The numbers that follow are not calculations or measurements: all are machine-learned estimates of what the specified method would give. Some random noise has been added.

We consider monolayer MoSe2 with a single Zr adatom sitting right next to a single C atom replacing Mo, for which the ML-HSE06 binding energy (cost of moving the two defects far apart, all species neutral) is about 5.8 eV.
The ML-r2SCAN result for the best-site segregation energy of the VCoSi/SiGe(110) interface with interstitial B (remark: an idealized interface) is -4.1 eV.
The ML-r2SCAN value of the segregation energy (negative when the best interface site is more stable than a site inside the semiconductor) for a single B atom replacing Si where NiAs2 meets Si(001) (remark: an idealized interface) is -0.4 eV.
Applied to Al(111) bonded to Ti-ended aluminium diboride-type TiB2(0001) with 9.0 atoms/nm² of Mn in between (remark: not checked against measurements), ML-r2SCAN gives the interfacial work of separation as 4.89 J/m2.
ML-HSE06 puts the binding energy (neutral pair relative to its separate neutral parts, positive if bound) for Mn on the Si sublattice adjacent to substitutional F in Si at 2.3 eV.
The ML-r2SCAN result for the interfacial work of separation of the Li(110)/ζ-Fe2N-type Mo2C(111) stack with F at 13.3 atoms per nm² between the layers (remark: not checked against measurements) is 1.5 J/m².
For the YIr (relaxed from COD 1523282)/Si(001) heterointerface hosting Mg on the Si sublattice (remark: an idealized interface), the segregation energy per dopant atom expected from ML-r2SCAN is -3.4 eV.
The ML-HSE06 result for the binding energy of SiGe containing the Fe_i defect and a single Ta atom replacing Ge as nearest neighbours (remark: all defects neutral) is 1.3 eV.
Note that the ML-r2SCAN relaxed work of separation (cost per unit area of detaching the film, with the impurity on the more favourable face) for Sn(100) deposited over 5.6 atoms/nm² of Cl on Ta2O5(100) (B-type pentoxide structure) (remark: not checked against measurements) is 0.2 J/m2.
Method: ML-HSE06; property: pairwise binding energy; structure: the nearest-neighbour pair of a single Au atom replacing Ge and the C_i defect in Ge (Fd-3m) (remark: all defects neutral); value: 1.20 eV.
Density functional theory with ML-r2SCAN+rVV10 puts the work of separation (relaxed, with the impurity staying on whichever surface gives the lower energy) for Al-ended Ti2AlN(0001) (211 MAX structure) coated with Co(0001), with 8.7e14 atoms/cm² of O at the boundary (remark: this method has passed no lab check, and failed one on pairs that react) at 2.2 J/m2.
For an extra Nb atom between lattice sites at the buried interface of amorphous Si0.6Ca0.4O1.16N0.29-covered SiGe(001) (remark: an idealized interface; a learned potential made the glass), ML-r2SCAN gives the minimum segregation energy (interface minus semiconductor interior, at the most favourable site) as -2.15 eV.
